Estimates for ideal, clean interfaces

* tetragonal NbP(101) on a monoclinic Pt5Se4(001) substrate: ML-predicted r2SCAN+rVV10 work per unit area to separate the interface into two free surfaces 1.8 J/m²
* Pm-3m CoGa(111) on Pnma ZrGe(010): ML-predicted r2SCAN+rVV10 work per unit area to separate the interface into two free surfaces 3.72 J/m²
* body-centered cubic Ta(111) on a cubic AlAs(111)A substrate: ML-predicted r2SCAN+rVV10 (remark: this method failed a lab check: work of separation) work per unit area to separate the interface into two free surfaces 3.4 J/m²
* Pnma NiSi(001) on Im-3m Ta(100): ML-predicted r2SCAN+rVV10 work per unit area to separate the interface into two free surfaces 4.72 J/m²
* L12 TmIn3(100) on a tetragonal AgInSe2(101) substrate: ML-predicted r2SCAN+rVV10 (remark: this method failed a lab check: work of separation) work per unit area to separate the interface into two free surfaces 1.39 J/m²
* Fd-3m TiW(110) [bcc (110)] on Cc Ga2Se3(010): ML-predicted r2SCAN+rVV10 (remark: this method failed a lab check: work of separation) work per unit area to separate the interface into two free surfaces 2.4 J/m²
* Fm-3m Ni(111) on R-3m Sb(01-15): ML-predicted r2SCAN+rVV10 work per unit area to separate the interface into two free surfaces 2.09 J/m²
* hexagonal MoP(10-11) on an orthorhombic CaTi2O4(010) substrate: ML-predicted r2SCAN+rVV10 work per unit area to separate the interface into two free surfaces 2.24 J/m²
* tetragonal MnIr(110) on an orthorhombic Pt3Ge2(101) substrate: ML-predicted r2SCAN+rVV10 work per unit area to separate the interface into two free surfaces 3.41 J/m²
* P21/c MoO2(10-1) on P6222 NbGe2(0001): ML-predicted r2SCAN+rVV10 work per unit area to separate the interface into two free surfaces 1.64 J/m²
* cubic GaN(111)A on an orthorhombic AlInN2(010) [wurtzite (10-10)] substrate: ML-predicted r2SCAN+rVV10 work per unit area to separate the interface into two free surfaces 2.88 J/m²
* orthorhombic Ru5Si3(100) on an orthorhombic Si2N2O(100) substrate: ML-predicted r2SCAN+rVV10 (remark: this method failed a lab check: work of separation) work per unit area to separate the interface into two free surfaces 2.68 J/m²
* rhombohedral Bi(0001) on an orthorhombic ZrTe5(010) substrate: ML-predicted r2SCAN+rVV10 work per unit area to separate the interface into two free surfaces 0.31 J/m²
* cubic V3Sb(100) on an orthorhombic Sr2Si(100) substrate: ML-predicted r2SCAN+rVV10 (remark: this method failed a lab check: work of separation) work per unit area to separate the interface into two free surfaces 1.64 J/m²
* CrB-type TaB(001) on an orthorhombic Pd3S(001) substrate: ML-predicted r2SCAN+rVV10 work per unit area to separate the interface into two free surfaces 4.43 J/m²
* hexagonal MoS2(0001) on an ε-GaSe(0001) substrate: ML-predicted r2SCAN+rVV10 work per unit area to separate the interface into two free surfaces 0.27 J/m²
* body-centered cubic Na(110) on a cubic BaF2(110) substrate: ML-predicted r2SCAN+rVV10 (remark: this method failed a lab check: work of separation) work per unit area to separate the interface into two free surfaces 0.34 J/m²
* cubic LaRh2(110) on a NaCl-type NaI(110) substrate: ML-predicted r2SCAN+rVV10 (remark: this method failed a lab check: work of separation) work per unit area to separate the interface into two free surfaces 0.75 J/m²
* Cu3Au-type VIr3(110) on a tetragonal AgAuF4(110) substrate: ML-predicted r2SCAN+rVV10 (remark: this method failed a lab check: work of separation) work per unit area to separate the interface into two free surfaces 2.87 J/m²
* CaTiO3(100) covered by Os(0001): ML-predicted r2SCAN+rVV10 (remark: this method failed a lab check: a work of adhesion's change between two substrates) reversible work per unit area to separate the interface into two free surfaces 1.34 J/m²
* fcc Cu(110) on a monoclinic In2Ge2O7(110) substrate: ML-predicted r2SCAN+rVV10 (remark: this method failed a lab check: work of separation) work per unit area to separate the interface into two free surfaces 1.58 J/m²
* CsCl-type HoRh(100) on a NaCl-type NaI(100) substrate: ML-predicted r2SCAN+rVV10 (remark: this method failed a lab check: work of separation) work per unit area to separate the interface into two free surfaces 0.7 J/m²
* A15 Nb3Au(111) on a CuAu-I-type MnPt(110) substrate: ML-predicted r2SCAN+rVV10 work per unit area to separate the interface into two free surfaces 3.7 J/m²
* cubic Pd13Te3(100) on a cubic MgSe2(100) substrate: ML-predicted r2SCAN+rVV10 (remark: this method failed a lab check: work of separation) work per unit area to separate the interface into two free surfaces 1.5 J/m²